Surrogate-model predictions

film of Sc5Ge3(10-10) on ZrPtGe(100); ML-r2SCAN+rVV10; work of separation 3.11 J/m²
film of Ir3Si(101) on AlTi4N3(0001); ML-r2SCAN+rVV10; work of separation 6.2 J/m²
film of SrHg(110) on AgGaS2(103); ML-r2SCAN+rVV10 (remark: this method failed a lab check: work of separation); work of separation 1.68 J/m²
film of SrSn(001) on Ba3V2O8(0001); ML-r2SCAN+rVV10 (remark: this method failed a lab check: work of separation); work of separation 0.48 J/m²
Pm-3m CoGa(111) on Fm-3m K2O(111); ML-r2SCAN+rVV10 (remark: this method failed a lab check: work of separation); work of separation 0.6 J/m²
Im-3m Nb(110) on Pbam Ti9Se2(100); ML-r2SCAN+rVV10; work of separation 3.99 J/m²
film of ZrSi2(010) on Ta(110); ML-r2SCAN+rVV10; work of separation 4.96 J/m²
film of LaPt2(111) on YSe(100); ML-r2SCAN+rVV10; work of separation 1.55 J/m²
film of TiSi2(001) (Cmcm) on Zr5Al3C(10-10); ML-r2SCAN+rVV10; work of separation 2.95 J/m²
Pb(111)–HfN(001) interface; ML-r2SCAN+rVV10 (remark: this method has passed no lab check, and failed one on pairs that react); work of separation 1.47 J/m²
film of GaAsO4(01-12) on NiSi3P4(102); ML-r2SCAN+rVV10; work of separation 1 J/m²
film of Nb3B4(101) on AuSn(10-11); ML-r2SCAN+rVV10; work of separation 2.85 J/m²